bilayer VCl2 by ML-r²SCAN+rVV10 (remark: this method failed a lab check) => work of separation 0.203 J/m²
bilayer Mn2SeAs2 by ML-r²SCAN+rVV10 (remark: this method failed a lab check) => work of separation 0.457 J/m²
bilayer HfTe3 by ML-r²SCAN+rVV10 (remark: this method failed a lab check) => work of separation 0.381 J/m²
bilayer Al2Te3 by ML-r²SCAN+rVV10 (remark: this method failed a lab check) => work of separation 0.221 J/m²
bilayer NiCl(OH) by ML-r²SCAN+rVV10 (remark: this method failed a lab check) => work of separation 0.460 J/m²
bilayer NbS2Br2 by ML-r²SCAN+rVV10 (remark: this method failed a lab check) => work of separation 0.224 J/m²
bilayer CoTiS3 by ML-r²SCAN+rVV10 (remark: this method failed a lab check) => work of separation 0.375 J/m²
bilayer NbTe2Cl2 by ML-r²SCAN+rVV10 (remark: this method failed a lab check) => work of separation 0.247 J/m²
bilayer TiAs by ML-r²SCAN+rVV10 (remark: this method failed a lab check) => work of separation 0.417 J/m²
bilayer NbRhS4 by ML-r²SCAN+rVV10 (remark: this method failed a lab check) => work of separation 0.343 J/m²
bilayer InBr3 by ML-r²SCAN+rVV10 (remark: this method failed a lab check) => work of separation 0.176 J/m²
bilayer HfTiSe4 by ML-r²SCAN+rVV10 (remark: this method failed a lab check) => work of separation 0.306 J/m²
bilayer ZrSnTe by ML-r²SCAN+rVV10 (remark: this method failed a lab check) => work of separation 0.465 J/m²
bilayer NbOCl2 by ML-r²SCAN+rVV10 (remark: this method failed a lab check) => work of separation 0.218 J/m²
bilayer AgCrP2Cl6 by ML-r²SCAN+rVV10 (remark: this method failed a lab check) => work of separation 0.198 J/m²
bilayer TaSe2Br2 by ML-r²SCAN+rVV10 (remark: this method failed a lab check) => work of separation 0.231 J/m²
bilayer Bi2AgS4 by ML-r²SCAN+rVV10 (remark: this method failed a lab check) => work of separation 0.403 J/m²
bilayer CuAlGe2Se6 by ML-r²SCAN+rVV10 (remark: this method failed a lab check) => work of separation 0.277 J/m²
bilayer GeTe by ML-r²SCAN+rVV10 (remark: this method failed a lab check) => work of separation 0.343 J/m²
bilayer PdAsSe by ML-r²SCAN+rVV10 (remark: this method failed a lab check) => work of separation 0.461 J/m²
bilayer VNiS4 by ML-r²SCAN+rVV10 (remark: this method failed a lab check) => work of separation 0.371 J/m²
bilayer In2Te2S by ML-r²SCAN+rVV10 (remark: this method failed a lab check) => work of separation 0.246 J/m²
bilayer NbOsSe4 by ML-r²SCAN+rVV10 (remark: this method failed a lab check) => work of separation 0.366 J/m²
bilayer PdPTe by ML-r²SCAN+rVV10 (remark: this method failed a lab check) => work of separation 0.450 J/m²
bilayer HfI4O12 by ML-r²SCAN+rVV10 (remark: this method failed a lab check) => work of separation 0.701 J/m²
bilayer MnO by ML-r²SCAN+rVV10 (remark: this method failed a lab check) => work of separation 0.434 J/m²
bilayer CuTe by ML-r²SCAN+rVV10 (remark: this method failed a lab check) => work of separation 0.344 J/m²
bilayer V2Se by ML-r²SCAN+rVV10 (remark: this method failed a lab check) => work of separation 0.489 J/m²
bilayer NiPtTe4 by ML-r²SCAN+rVV10 (remark: this method failed a lab check) => work of separation 0.563 J/m²
bilayer YPS4 by ML-r²SCAN+rVV10 (remark: this method failed a lab check) => work of separation 0.217 J/m²
bilayer AgAlAs2Se6 by ML-r²SCAN+rVV10 (remark: this method failed a lab check) => work of separation 0.271 J/m²
bilayer CrAgP2Te6 by ML-r²SCAN+rVV10 (remark: this method failed a lab check) => work of separation 0.292 J/m²